# Learned estimates of DFT results for real and hypothetical materials

Compound; Symmetry; System; Method; Remark; Result
Nb3Sn contact to BP(001); -; -; ML-DFT (r2SCAN); -; interfacial energy γ 1.04 J/m^2
CaCd7Si8Sb8P8; P-1; T = 300 K; ML-r2SCAN+rVV10; -; isotopically pure lattice thermal conductivity 1.80 W/mK
K(110)/BaF2(110) interface; -; -; ML-r2SCAN+rVV10 with HSE06 band edges; -; electron barrier height 1.59 eV
rhombohedral SrCN2(11-20) deposited on cubic BAs(110); -; -; ML-r2SCAN+rVV10 with HSE06 band edges; -; valence band lineup (SrCN2 measured from BAs) -2.05 eV
Ni2P5; P6/mmm; -; ML-DFT (r2SCAN); -; shear modulus 74 GPa
CsHfReN4; P-3; neutral vacancy on the N sublattice (VN), N-rich conditions; ML-DFT (r2SCAN); -; defect formation energy 2.76 eV
SiO2/HfO2 (amorphous, oxide dipole layer with Ce/Sr = 50/50); -; -; ML-DFT (r2SCAN); "a learned potential made the glass; this method failed a lab check; the HfO2 is largely crystalline"; ΔV_th -0.732 V
HfW2 contact to 6H-SiC(0001); -; -; ML-r2SCAN with HSE06 band edges; this method failed a lab check; electron barrier height 0.86 eV
amorphous boron lead oxide (B0.51Pb0.49O1.255); -; -; ML-r2SCAN with HSE06's shift; "a learned potential made the glass; this method failed a lab check"; estimated optical gap E_opt from Tauc extrapolation 3.68 eV
Mg5Si2Pd4Pt3; P-62m; -; ML-DFT (r2SCAN); -; bulk modulus K 129 GPa
ordered Rb2Cd0.5Zn0.5Si; C2/m; -; ML-DFT (r2SCAN); -; m_h 1.44 m0
1L MoSi2N4 on a Ti3C2Cl2 electrode; -; -; ML-r2SCAN+rVV10 with HSE06 band edges; this method failed a lab check; electron barrier height 1.24 eV